Estimates for ideal, clean interfaces

According to surrogate r2SCAN+rVV10, BaF2(110) (Fm-3m) deposited on CdSnAs2(110) (I-42d) has a work of separation (WoS) of 0.58 J/m^2.

According to surrogate r2SCAN+rVV10, Cr5B3(101) (I4/mcm) deposited on LaRh2(110) (Fd-3m) has a work of separation (WoS) of 4.36 J/m^2.

At the surrogate r2SCAN+rVV10 level, Ce(111) on a TiO2(101) (rutile type) substrate (remark: this method failed a lab check: a work of adhesion's change between two substrates) shows an interfacial cleavage energy of 2.79 J/m^2.

At the surrogate r2SCAN+rVV10 level, PtCoO2(01-12) (R-3m) deposited on Fe3O4(100) (Fd-3m) shows a work of separation (WoS) of 2.42 J/m^2.

According to surrogate r2SCAN+rVV10, Pd3S(001) (Cmcm) deposited on NiSi3P4(102) (I-42m) (remark: this method failed a lab check: work of separation) has a work of separation (WoS) of 2.29 J/m^2.

At the surrogate r2SCAN+rVV10 level, TaB2(10-11) (P6/mmm) deposited on BaO2(001) (I4/mmm) (remark: this method failed a lab check: work of separation) shows a work of separation (WoS) of 0.74 J/m^2.

According to surrogate r2SCAN+rVV10, Fm-3m HfN(100) on I4/mmm Gd2BiO2(103) has a work of separation (WoS) of 1.83 J/m^2.

At the surrogate r2SCAN+rVV10 level, Sr3P2O8(01-12) (R-3m) deposited on BaMg2As2(10-11) (P-3m1) shows a work of separation (WoS) of 0.81 J/m^2.

At the surrogate r2SCAN+rVV10 level, VP(10-10) (P6_3/mmc) deposited on Ti2GaN(0001) (P6_3/mmc) shows a work of separation (WoS) of 3.92 J/m^2.

At the surrogate r2SCAN+rVV10 level, CuZn(110) on an anti-anatase-type Mo2N(100) substrate (remark: this method has passed no lab check, and failed one on pairs that react) shows an interfacial cleavage energy of 2.79 J/m^2.

According to surrogate r2SCAN+rVV10, Ti(0001) on LiCl(001) (rock salt structure) (remark: this method failed a lab check: a work of adhesion's change between two substrates) has an interfacial cleavage energy of 0.57 J/m^2.

According to surrogate r2SCAN+rVV10, Cmmm Ta5B6(010) on P4/mcc TaTe4(100) has a work of separation (WoS) of 2.32 J/m^2.